Compound & Space group & Method & Result \\
\hline
orthorhombic Ag$_3$Co$_3$ZrCa$_6$C$_3$N & Cmmm, no. 65 & ML-r2SCAN meta-GGA & lowest plasmon frequency 10.7 eV \\
orthorhombic CoK$_3$H$_6$ & Pnma, no. 62 & ML-r2SCAN meta-GGA & r2SCAN band gap without spin-orbit coupling 2.61 eV \\